Surrogate-model predictions for possibly hypothetical materials (not calculations).

crystal & space group & system & functional & remark & result \\
\hline
ZnSnAsP & C2 & Li on Zn's site & ML-DD-RSH-CAM & further charges may be stable & E$_{c}$ − ε(0/−1) 1.17 eV \\
monoclinic Ba$_{5}$La & P2/m, monoclinic & - & ML-r2SCAN meta-GGA & - & plasmonic quality factor −ε$_{1}$/ε$_{2}$ at 633 nm 0.60 \\
tetragonal LaY$_{10}$P$_{3}$Se$_{4}$S$_{2}$ & P4/mmm, tetragonal & - & ML-r²SCAN+rVV10 & - & predicted band gap with SOC 0.00 eV \\
trigonal Ac$_{3}$TbV$_{4}$Te$_{16}$ & P-3m1, trigonal & - & ML-HSE06 hybrid DFT & - & Δn 0.114 \\
Fr3Ga9O2Se13 & P-6 & - & ML-r2SCAN meta-GGA & - & in-plane electron effective mass m*$_{ab}$ 0.246 mₑ \\
tetragonal Cs$_{8}$Tm$_{7}$Co$_{8}$BiS$_{24}$ (112) & I-4, tetragonal & from the bulk band edges & ML-HSE06 hybrid DFT & 4f levels left out & conduction band minimum below the vacuum level 2.87 eV \\
La5Pd6In & Immm & - & ML-r2SCAN meta-GGA & - & solar absorptivity of the opaque material 44.6 % \\
Sc2Gd4S9 & P-3c1 & - & ML-r²SCAN+rVV10 & - & electron effective mass along c 5.0 mₑ \\